Estimated by a model fitted to DFT

- LiBr(100)/ZnAs<sub>2</sub>(100) interface: surrogate r2SCAN+rVV10 interfacial work of separation 0.31 J/m^2
- KErTe<sub>2</sub>(0001)/Li<sub>3</sub>P(0001) interface: surrogate r2SCAN+rVV10 interfacial work of separation 0.51 J/m^2
- LaRu<sub>2</sub>(110)/InTe(110) interface: surrogate r2SCAN+rVV10 interfacial work of separation 2.21 J/m^2
- Cu2ZnGeS4(110) grown on c-BN(110): surrogate r2SCAN+rVV10 interfacial work of separation 0.64 J/m^2
- Pm-3n W(110) on P6/mmm LaGa2(10-11): surrogate r2SCAN+rVV10 interfacial work of separation 3.35 J/m^2
- Rb<sub>2</sub>S(110)/MgF<sub>2</sub>(100) interface: surrogate r2SCAN+rVV10 interfacial work of separation 0.57 J/m^2
- PbTe(100)/BaSnO<sub>3</sub>(100) interface: surrogate r2SCAN+rVV10 interfacial work of separation 0.79 J/m^2
- BaNbO<sub>3</sub>(100)/BiInO<sub>3</sub>(110) interface: surrogate r2SCAN+rVV10 (remark: this method failed a lab check: work of separation) interfacial work of separation 2.09 J/m^2